Formula; Symmetry; Case; Theory; Remark; Result
Ir3Te4S2; C2/m; (310) surface; ML-r2SCAN; -; E_vac − E_F 5.0 eV
Al3W in contact with amorphous HfO2; -; -; ML-r2SCAN; "a learned potential made the glass; this method failed a lab check"; effective work function 3.5 eV
Cs4GaAlBi4; P21/m; (10-1) surface; ML-r²SCAN+rVV10; -; ionization potential 2.6 eV
Be5ThLiN5; P312; -; ML-r2SCAN; -; estimated E_g 2.3 eV
TiN(100) [Fm-3m]/GaN(0001) [P6_3/mmc]; -; -; ML-r²SCAN+rVV10 with HSE06 band edges; this method failed a lab check; n-type Schottky barrier height 0.7 eV
Ti2C(100) [Fd-3m] grown on PaN(100) [Fm-3m]; -; -; ML-r²SCAN+rVV10; this method failed a lab check; W_sep 3.5 J/m2
La4N2Te2Se; C2/m; C on N's site; ML-DD-RSH-CAM; further charges may be stable; charge-state transition level (0/+1) referenced to the VBM 0.5 eV
amorphous Nb72La17Bi8Si3 oxide; -; -; ML-r2SCAN; a learned potential made the glass; total dielectric constant (electronic + ionic) 23
Fm-3m Al(111) on Fm-3m MnSe(100); -; -; ML-r²SCAN+rVV10; this method failed a lab check; W_sep 0.8 J/m2
Mn6NdGe6; P6/mmm; neutral manganese vacancy, Mn-rich chemical potentials; ML-r2SCAN; -; ΔE_f 1.4 eV
Sr8In2P; C2/m; -; ML-r2SCAN; -; plasma frequency ω_p 1.5 eV
C9H18ClNO2; P2_1; -; ML-r²SCAN+rVV10; -; conduction-band effective mass 5 m_e
PtCoZrMg; F-43m; Pt_i diffusion, path: the easiest; ML-r²SCAN on a learned potential's paths; -; activation energy for migration 0.7 eV
Au2CaSrAs2; Imm2; -; ML-r2SCAN; -; plasma frequency ω_p 1.3 eV
TiN(001)/Al2O3(0001) (corundum structure) stack; -; -; ML-r²SCAN+rVV10 with HSE06 band edges; -; n-type Schottky barrier height 3.7 eV
TiTl2RbCl6; P-1; -; ML-r²SCAN+U; -; estimated E_g 1.7 eV
Ga16In15Ir; I-4m2; -; ML-HSE06; -; estimated E_g 0.0 eV
CsSF5; P2_12_12_1; (110) slab, from the bulk band edges; ML-HSE06; -; ionization potential 8.1 eV
Hf3W in contact with amorphous ZrO2; -; -; ML-r2SCAN; "a learned potential made the glass; this method failed a lab check"; effective work function 3.7 eV
Cmcm TiSi2(010) on P63/mmc SrAgP(10-12); -; -; ML-r²SCAN+rVV10 with HSE06 band edges; this method failed a lab check; n-type Schottky barrier height 0.7 eV
Pd6AlSb2; P-62m; -; ML-r2SCAN; -; estimated E_g 0.0 eV
Lu8Ca3SrO16; Pmn2_1; -; ML-r²SCAN, quasi-harmonic to first order; -; direction-averaged linear expansion coefficient α_L(300 K) computed with the r2SCAN functional 9 ppm/K
a-SiO2/a-HfO2 (oxide layer: 75% Lu + 25% Nd); -; -; ML-r2SCAN; "a learned potential made the glass; this method failed a lab check; the HfO2 is largely crystalline"; V_t shift -0.33 V
GaAuPd2; P4/mmm; (102) slab; ML-r2SCAN; -; E_vac − E_F 4.9 eV